Surrogate-model predictions

| Crystal | Functional | Remark | Ideal work of separation (W$_{sep}$) [J m⁻²] |
|---|---|---|---|
| Fm-3m Au(110) on I-43m Li3NbO4(100) | estimated r²SCAN+rVV10 | this method failed a lab check: work of separation | 0.6 |
| Pd$_{2}$B(010) [Pnnm] covered by Ru$_{7}$B$_{3}$(10$\bar{1}$0) [P6$_{3}$mc] | estimated r²SCAN+rVV10 | - | 4.1 |